Q: What does ML-r²SCAN with HSE06 band edges give for Fe on Hf's site in HfZrO4 (Cmmm) (remark: further charges may be stable)?
A: The (0/-) level's depth below the conduction band minimum is 4.4 eV.

Q: What does ML-DD-RSH-CAM give for a rhodium-on-magnesium substitution in magnesium titanium trioxide (R-3, No. 148) (remark: further charges may be stable)?
A: The (0/-) level's depth below the conduction band minimum is 1.4 eV.

Q: What does ML-HSE06 give for Sn on O's site in Sn2(SO4)3 (P-1) (remark: further charges may be stable)?
A: The (0/-) level's depth below the conduction band minimum is 1.8 eV.

Q: What does ML-r²SCAN with HSE06 band edges give for a nitrogen-on-selenium substitution in SnCdAg2Se4 (I-4, No. 82) (remark: further charges may be stable)?
A: The (0/-) level's depth below the conduction band minimum is 0.7 eV.

Task: estimate the ML-r²SCAN+rVV10 with HSE06 band edges result for a magnesium-on-barium antisite defect in MgBaSe2 (Pmc21, No. 26) (remark: further charges may be stable).
Answer: (0/-) level's depth below the conduction band minimum 0.0 eV

Q: What does ML-r²SCAN with HSE06 band edges give for an arsenic-on-oxygen substitution in yttrium sesquioxide (C2/m, No. 12) (remark: further charges may be stable)?
A: The (0/-) level's depth below the conduction band minimum is 2.9 eV.

Q: What does ML-HSE06 give for a bismuth-on-aluminum substitution in Al4Ba3O9 (P-1, No. 2) (remark: further charges may be stable)?
A: The (0/-) level's depth below the conduction band minimum is 0.9 eV.

Task: estimate the ML-r²SCAN+rVV10 with HSE06 band edges result for a carbon-on-selenium substitution in Cd2TeSe (I-42d, No. 122) (remark: further charges may be stable).
Answer: (0/-) level's depth below the conduction band minimum 0.9 eV

Task: estimate the ML-HSE06 result for Si on V's site in BaV2TeO8 (P21/c) (remark: further charges may be stable).
Answer: (0/-) level's depth below the conduction band minimum 2.7 eV

Q: What does ML-r²SCAN with HSE06 band edges give for interstitial O in CaZn(CO3)2 (R-3) (remark: further charges may be stable)?
A: The (0/-) level's depth below the conduction band minimum is 3.6 eV.

Task: estimate the ML-r²SCAN with HSE06 band edges result for a phosphorus-on-tin antisite defect in cadmium tin diphosphide (I-42d, No. 122) (remark: further charges may be stable).
Answer: (0/-) level's depth below the conduction band minimum 0.0 eV

Task: estimate the ML-HSE06 result for Li on Cd's site in Cu2CdSnSe3S (Cm) (remark: further charges may be stable).
Answer: (0/-) level's depth below the conduction band minimum 0.7 eV